Compound & Method & Remark & Schottky barrier height for electrons [eV] \\
\hline
R32 Ni3Se2(10-11) on I-42d ZnGeP2(110) & ML-r2SCAN+rVV10 with HSE06 band edges & this method failed a lab check & 1.11 \\
fcc Ni (111)/Ruddlesden-Popper Ba2ZrS4 (001) Schottky contact & ML-r2SCAN+rVV10 with HSE06 band edges & this method failed a lab check & -0.75 \\
Im-3m Nb(110) on R-3m RbNdS2(10-14) & ML-r2SCAN+rVV10 with HSE06 band edges & this method failed a lab check; 4f levels left out & 0.28 \\
tetragonal Hf5Te4 (110)/MoSi2-type OsAl2 (101) Schottky contact & ML-r2SCAN+rVV10 with HSE06 band edges & this method failed a lab check & 0.82 \\
tetragonal NbAs (001)/cubic InAs (110) Schottky contact & ML-r2SCAN+rVV10 with HSE06 band edges & this method failed a lab check & -0.25 \\
B2 TiRe (110)/monoclinic Y2MoO6 (100) Schottky contact & ML-r2SCAN+rVV10 with HSE06 band edges & this method failed a lab check & 0.40 \\
α-Ti3SiC2 (0001)/rhombohedral GeSb2Te4 (0001) Schottky contact & ML-r2SCAN+rVV10 with HSE06 band edges & this method failed a lab check & -0.17 \\
LaPt3 (100) [Pm-3m]/rock-salt MgO (100) Schottky contact & ML-r2SCAN+rVV10 with HSE06 band edges & this method failed a lab check & 3.93 \\
β-Mn-type Mo3Al2C (110)/rhombohedral YOF (01-12) Schottky contact & ML-r2SCAN+rVV10 with HSE06 band edges & this method failed a lab check & 2.13 \\
L21 Co2FeGa (110)/zinc-blende BeTe (110) Schottky contact & ML-r2SCAN+rVV10 with HSE06 band edges & this method failed a lab check & 1.12 \\
I4/mcm TiSb2(101) on C2/m Al2O3(100) & ML-r2SCAN+rVV10 with HSE06 band edges & this method failed a lab check & 2.63 \\
rhombohedral Bi (01-12)/trigonal HfS2 (0001) Schottky contact & ML-r2SCAN+rVV10 with HSE06 band edges & this method failed a lab check & 0.20 \\
rhombohedral Sb (01-15)/trigonal BaMg2Bi2 (0001) Schottky contact & ML-r2SCAN+rVV10 with HSE06 band edges & this method failed a lab check & 0.83 \\
MAX-phase Ti2AlN (0001)/hexagonal ZnO (11-20) Schottky contact & ML-r2SCAN+rVV10 with HSE06 band edges & this method failed a lab check & -0.14 \\
cubic Laves phase YPt2 (100)/orthorhombic SiSe2 (100) Schottky contact, coincidence cell 2 & ML-r2SCAN+rVV10 with HSE06 band edges & this method failed a lab check & 0.72 \\
cubic LaMg (100)/orthorhombic PtO2 (110) Schottky contact & ML-r2SCAN+rVV10 with HSE06 band edges & this method failed a lab check & 0.89 \\
tetragonal Pd4S (100)/trigonal GeO2 (10-10) Schottky contact & ML-r2SCAN+rVV10 with HSE06 band edges & this method failed a lab check & 2.06 \\
Fm-3m Ag(111) on P41212 SiO2(001) & ML-r2SCAN+rVV10 with HSE06 band edges & this method failed a lab check & 3.61 \\
bcc Li (110)/cubic BaZrO3 (100) Schottky contact & ML-r2SCAN+rVV10 with HSE06 band edges & this method failed a lab check & 0.17 \\
tetragonal Ti5Se4 (110)/cubic GaP (110) Schottky contact & ML-r2SCAN+rVV10 with HSE06 band edges & this method failed a lab check & 1.19 \\
fcc Au (100)/tetragonal MgSiAs2 (101) Schottky contact, coincidence cell 2 & ML-r2SCAN+rVV10 with HSE06 band edges & this method failed a lab check & 1.04 \\
hexagonal Cr2AlC (0001)/cubic ZnSe (110) Schottky contact & ML-r2SCAN+rVV10 with HSE06 band edges & this method failed a lab check & 0.27 \\
Pnma HfSi(001) on I41/a CaMoO4(001) & ML-r2SCAN+rVV10 with HSE06 band edges & this method failed a lab check & 0.45 \\
trigonal PtSe2 (0001)/cubic RbBr (110) Schottky contact & ML-r2SCAN+rVV10 with HSE06 band edges & this method failed a lab check & 3.49 \\